a-Ge0.51Te0.32S0.11Sb0.06
functional: ML-r2SCAN+rVV10
remark: a learned potential made the glass
mass density (ρ): 5.2 g/cc

amorphous Mo37Y42Ti21
functional: ML-r²SCAN
remark: a learned potential made the glass
energy of formation: 0.3 eV per atom

rhombohedral trifluoride-type AlF3(10−10)–Cu(111) interface
functional: ML-r2SCAN+rVV10 with HSE06 band edges
barrier height ΦBn: 2.5 eV

Lu6V3S2I4N6 [I41/acd]
functional: ML-r²SCAN
enthalpy of formation: -1.7 eV per atom